Estimates from a network trained on simulations for known or invented materials (not first-principles results):

Q: What does ML-r2SCAN+rVV10 give for Ba2SbH [P21/c, monoclinic]?
A: The CBM effective mass is 0.7 m0.